Estimated by a model fitted to DFT

* YZn(100) [Pm-3m]/Au(110) [Fm-3m] interface: ML-estimated r2SCAN+rVV10 ideal work of separation 3.77 J m-2